C12H14N2O6P2Ca (P-1) | ML-r2SCAN+rVV10 | estimated direct gap Eg^dir 3.43 eV
SrCoMnB2 (I-4m2) | ML-DFT-r2SCAN | transverse sound velocity 3.49 km/s